trigonal Mg1 O2 Zn1 in P3m1, Cl_O defect, under the most favorable growth conditions for the defect by ML-r²SCAN with HSE06 band edges (remark: further charges may be stable) -> formation energy with the Fermi level at midgap -0.04 eV
monoclinic Sc1 Se3 Y1 in C2/m, Ca_Y defect, under the most favorable growth conditions for the defect by ML-r²SCAN+rVV10 with HSE06 band edges (remark: further charges may be stable) -> formation energy with the Fermi level at midgap 0.35 eV
Au31InS16 in R-3m, Mn on Au's site, in the growth that favours it most by ML-r²SCAN with HSE06 band edges (remark: further charges may be stable) -> formation energy with the Fermi level at midgap 1.12 eV
orthorhombic Ca3 Ge1 O1 in Pnma, F_O defect by an ML model of the study of a defect (r²SCAN, against HSE06's band edges) (remark: further charges may be stable) -> formation energy of the defect with the Fermi level at mid-gap, under growth conditions that favour it 0.58 eV
monoclinic Ca1 La1 Li1 Te3 in P2_1/m, V_Ca defect, under the most favorable growth conditions for the defect by ML-r²SCAN+rVV10 with HSE06 band edges (remark: further charges may be stable) -> formation energy with the Fermi level at midgap 1.44 eV
triclinic Bi4 O11 Ta2 in P-1, Sn_Bi defect, under the most favorable growth conditions for the defect by ML-r²SCAN with HSE06 band edges (remark: further charges may be stable) -> formation energy with the Fermi level at midgap 1.24 eV
Ru2Si3 in Pbcn, Sb on Si's site, in the growth that favours it most by ML-r²SCAN with HSE06 band edges (remark: further charges may be stable) -> formation energy with the Fermi level at midgap 1.04 eV
Sr2CaBN3 in P4/mmm, interstitial H, in the growth that favours it most by ML-r²SCAN with HSE06 band edges (remark: further charges may be stable) -> formation energy with the Fermi level at midgap 0.12 eV
tetragonal Al1 Ga1 S4 Sr1 in P4/nbm, Mn_i defect, under the most favorable growth conditions for the defect by ML-r²SCAN with HSE06 band edges (remark: further charges may be stable) -> formation energy with the Fermi level at midgap 1.03 eV
Ba2Hf2Ge3O12 in P212121, Al on O's site, in the growth that favours it most by ML-r²SCAN with HSE06 band edges (remark: further charges may be stable) -> formation energy with the Fermi level at midgap 3.84 eV
monoclinic As4 Dy1 Ho1 K3 Rb3 in P2_1/m, V_As defect, under the most favorable growth conditions for the defect by ML-r²SCAN with HSE06 band edges (remark: further charges may be stable) -> formation energy with the Fermi level at midgap 0.99 eV
CaAsP in Cc, interstitial P, in the growth that favours it most by ML-r²SCAN with HSE06 band edges (remark: further charges may be stable) -> formation energy with the Fermi level at midgap 1.92 eV
tetragonal Cd3 Hg1 Te4 in P-4m2, Li_Hg defect, under the most favorable growth conditions for the defect by ML-r²SCAN+rVV10 with HSE06 band edges (remark: further charges may be stable) -> formation energy with the Fermi level at midgap 0.19 eV
cubic In1 Sb1 in F-43m, Ag_i defect by an ML model of the study of a defect (r²SCAN, against HSE06's band edges) (remark: further charges may be stable) -> formation energy of the defect with the Fermi level at mid-gap, under growth conditions that favour it 0.66 eV
cubic Cd1 Se1 in F-43m, In_Cd defect, under the most favorable growth conditions for the defect by ML-r²SCAN+rVV10 with HSE06 band edges (remark: further charges may be stable) -> formation energy with the Fermi level at midgap -0.50 eV
cubic Ac1 F3 in Pm-3m, Ac_i defect, under the most favorable growth conditions for the defect by ML-r²SCAN with HSE06 band edges (remark: further charges may be stable) -> formation energy with the Fermi level at midgap -2.34 eV